cubic Ca₂Ta₂O₇(110)/trigonal La₂O₂Se(0001) stack | ML-r²SCAN+rVV10 (remark: this method failed a lab check) | interfacial work of separation 1.08 J/m^2
Na2GaAlO4 (space group P2/m) | ML-r2SCAN | shear modulus of elasticity 96 GPa
tetragonal KN₃(001)/cubic Pt(111) stack | ML-r²SCAN+rVV10 (remark: this method failed a lab check) | interfacial work of separation 1.07 J/m^2
AuAl₂(111)/monolayer BiOCl contact | ML-r²SCAN+rVV10 | unrelaxed W_sep 0.35 J/m^2
Ta₄Co₅As₅ (tantalum cobalt arsenide) (space group I4̄) | ML-r2SCAN | effective hole mass 4.7 m_e
Co3Nb2O8 (space group P-1), neutral O vacancy, O-rich | ML-r2SCAN | formation enthalpy 5.01 eV
ZnIn₂Se₃ (zinc indium selenide) (space group R3m), Zn/Se site exchange, charge: 0 | ML-r²SCAN+rVV10 | ΔE for site exchange of a nearby atom pair 3.36 eV
Y2Cr3Ba4 (space group Pnma) | ML-r2SCAN | shear modulus of elasticity 10.2 GPa
glassy Si₀.₇₇Al₀.₁₅B₀.₀₈O₁.₃N₀.₃₉ | ML-r2SCAN (remark: a learned potential made the glass) | static relative permittivity ε_r 5.13
copper tantalum telluride (space group P4̄3m), at 300 K | ML-r²SCAN+rVV10 | lattice contribution to thermal conductivity in the isotopically pure limit 5.3 W m⁻¹ K⁻¹
Sc₄Fe₂O (scandium iron oxide) (space group I4/mmm) | ML-PBEsol | intrinsic resistivity at 300 K 97 μΩ-cm
Ag₃Cu₁₂MgS₁₅Sc (space group P6̄) | ML-r2SCAN | shear modulus of elasticity 18.7 GPa
Fe₃AlC (iron aluminum carbide) (space group R3̄m), (112̄3) slab | ML-r2SCAN | oxygen adsorption energy calculated with the r²SCAN functional -1.12 eV
Fe-Mg compound Fe₃Mg (space group P6₃/mmc) | ML-r2SCAN | shear modulus of elasticity 50 GPa
hexagonal LaGa₂(0001)/orthorhombic KAuO₂(011) stack | ML-r²SCAN+rVV10 (remark: this method failed a lab check) | interfacial work of separation 3.55 J/m^2
a-ZrO₂/largely disordered Sr₃Ag interface | ML-r2SCAN (remark: a learned potential made the glass; this method failed a lab check) | effective workfunction Φ_eff 3.49 eV
ScBi3Si3Se3S9 (space group Ama2) | ML-r2SCAN | directionally averaged lattice thermal conductivity κ_l at 300 K for a monoisotopic composition (Peierls–Boltzmann equation, r2SCAN) 0.64 W m⁻¹ K⁻¹
wurtz-stannite Ag₂S₄SiZn, vacancy on the silver sublattice (VAg) | ML-DD-RSH-CAM (remark: further charges may be stable) | acceptor ionization energy (0/1-) 0.17 eV
Al₂Ga₂₉Nb₁₄Pt₉Sc₇ (space group I4/mmm) | ML-r2SCAN | predicted bandgap energy 0.00 eV
amorphous Sn0.8Ti0.2O1.22N0.52 on GaN | ML-r²SCAN with hybrid band edges (remark: a learned potential made the glass; this method failed a lab check) | conduction-band offset ΔE_c (Sn₀.₈Ti₀.₂O₁.₂₂N₀.₅₂ relative to GaN) -0.46 eV
La₄Zr₃N₆ (lanthanum zirconium nitride) (space group P6̄2m), neutral vacancy on the nitrogen sublattice (VN), N-rich | ML-r2SCAN | formation enthalpy 3.74 eV
Bi₂ZnZrO₆ (bismuth zinc zirconium oxide) (space group R3), iridium-for-zirconium substitution (IrZr), in the growth that favours it most | ML-r²SCAN with HSE06 band edges (remark: further charges may be stable) | E_form (E_F at midgap) 0.40 eV
4H-SiC/a-Be₀.₇Ge₀.₃O₁.₃ interface | ML-r²SCAN with hybrid band edges (remark: a learned potential made the glass; this method failed a lab check) | conduction-band offset ΔE_c (Be₀.₇Ge₀.₃O₁.₃ relative to 4H-SiC) 0.84 eV
glassy SiO₂-Al₂O₃ (molar ratio 78:22) | ML-r2SCAN (remark: a learned potential made the glass) | predicted bandgap with tail states 4.73 eV
tetragonal HfSiS(001) contact to cubic BP(100) | ML-r²SCAN+rVV10 with HSE06 band edges (remark: this method failed a lab check) | Schottky barrier height for electrons 1.12 eV
AlAsSe₂Zn₂ (space group Cmc2₁) | ML-r²SCAN and r²SCAN+rVV10 | low-frequency dielectric constant 9.7
a-HfO₂/crystalline HfNbC₂ interface | ML-r2SCAN (remark: a learned potential made the glass) | rigid work of separation 1.90 J/m^2
interface between Zn(0001) and andalusite-structured Al₂SiO₅(001) | ML-r²SCAN+rVV10 with HSE06 band edges | Schottky barrier height for electrons 3.22 eV
Br₄I₂SeTl₂ (space group I4/m) | ML-r²SCAN+rVV10 (remark: without LO-TO splitting) | ω_max(Γ) 205 cm^-1
monolayer GeS on Ti(0001) | ML-r²SCAN+rVV10 | unrelaxed W_sep 5.53 J/m^2
Ba₂F₃Mn₃P₃Sr (space group P6₄22) | ML-r2SCAN | effective hole mass 1.51 m_e
Pd-doped hcp-Co at 650 K | ML-r2SCAN | segregation free energy at grain boundaries (ΔF_seg) -0.26 eV